Crystal & Symmetry & Case & Theory & Remark & Result \\
\hline
Fr2NbCl6 & Fm-3m & - & ML-r2SCAN & - & electronic permittivity by r2SCAN 3.2 \\
orthorhombic Ca2AgAuO4 & Cmce & - & ML-r2SCAN & - & static permittivity 12 \\
rhombohedral Zn2SnO4 & R-3 & neutral Zn-site vacancy, Zn-rich & ML-r2SCAN & - & defect formation energy 6.7 eV \\
orthorhombic LaYScSbO7 & Imma & - & ML-r2SCAN & without LO-TO splitting & top optical phonon 763 cm⁻¹ \\